{"compound": "Ti-Ta-W compound Ti3TaW", "space_group": "P1, no. 1", "method": "ML-r2SCAN meta-GGA", "absorptance averaged over the solar spectrum in the opaque limit [%]": 38.6}
{"compound": "V-W-Zn compound V5W4Zn", "space_group": "P4/mmm, no. 123", "method": "ML-r2SCAN meta-GGA", "absorptance averaged over the solar spectrum in the opaque limit [%]": 36.8}